Estimates from a network trained on simulations for real and hypothetical materials (not first-principles results)

Be1 O2 Sr1 (space group P3121) by ML-r²SCAN → static relative permittivity 10
AlInAg2S2O2 (space group P21) by ML-r²SCAN → static relative permittivity 11
Zn4MnTe4Se (space group I-4) by ML-r2SCAN+rVV10 and PBEsol+U → static relative permittivity 11
ZnInAlTe2Se2 (space group P1) by ML-r2SCAN and r2SCAN+rVV10 → static relative permittivity 10
Dy1 N2 O5 Pb1 Pr2 Si2 (space group P-1) by ML-r²SCAN → static relative permittivity 19
strontium difluoride (SrF2) (space group I41/amd) by ML-r²SCAN → static relative permittivity 6.3
Ca1 Se2 (space group I4/mcm) by ML-r2SCAN and r2SCAN+rVV10 → static relative permittivity 12
Rb2Pd(BrO3)6 (space group R-3) by ML-r2SCAN+U and HSE06 → static relative permittivity 7
CsTaO3 (space group Cc) by ML-r²SCAN → static relative permittivity 32
Sb2Te2S (space group Cmme) by ML-r2SCAN+rVV10 → static relative permittivity 181
GdAlO3 (space group Imma) by ML-r²SCAN → static relative permittivity 25
K1 Na1 O5 Pr1 Ta1 (space group P4/nmm) by ML-r2SCAN and HSE06 → static relative permittivity 12